Surrogate-model predictions for real and hypothetical materials (not first-principles results)

[ML-r2SCAN+rVV10] amorphous Ge47As30Se23 (remark: a learned potential made the glass): average CN = 3.2
[ML-r2SCAN+rVV10] amorphous Si0.52C0.09N0.13H0.26 (mass density 2.290 g cm⁻³) (remark: a learned potential made the glass; the potential biases the coordination): average CN = 3.8
[ML-r2SCAN+rVV10] amorphous C56Hf26H13N5 at 2.111 g/cm³ (remark: a learned potential made the glass; the potential biases the coordination): average CN = 4.0
[ML-r2SCAN+rVV10] amorphous Se48Sb38In14 (remark: a learned potential made the glass): average CN = 3.0
[ML-r2SCAN] amorphous Co86Si9B5 (remark: a learned potential made the glass): average CN = 12.4
[ML-r2SCAN+rVV10] amorphous As14Sn12Se74 (remark: a learned potential made the glass): average CN = 2.4
[ML-r2SCAN+rVV10] amorphous Te38Sb32Si19W11 (remark: a learned potential made the glass): average CN = 3.6
[ML-r2SCAN+rVV10] amorphous Se55Si31Hf9In5 (remark: a learned potential made the glass): average CN = 3.2
[ML-r2SCAN+rVV10] amorphous Si0.14C0.64N0.05H0.17 (mass density 2.760 g cm⁻³) (remark: a learned potential made the glass; the potential biases the coordination): average CN = 3.6
[ML-r2SCAN] amorphous N34Co57Y9 (remark: a learned potential made the glass): average CN = 9.1
[ML-r2SCAN] amorphous Fe76Si15B9 (remark: a learned potential made the glass): average CN = 12.3
[ML-r2SCAN] amorphous Co77B9Ti7Ta7 (remark: a learned potential made the glass): average CN = 12.3
[ML-r2SCAN+rVV10] amorphous Sb29Ga10Te61 (remark: a learned potential made the glass): average CN = 2.7
[ML-r2SCAN] amorphous Fe80B12Zr8 (remark: a learned potential made the glass): average CN = 12.3
[ML-r2SCAN+rVV10] amorphous Se52Te21As15Sn12 (remark: a learned potential made the glass): average CN = 2.6
[ML-r2SCAN+rVV10] amorphous Te56Ge27As11Sb6 (remark: a learned potential made the glass): average CN = 2.7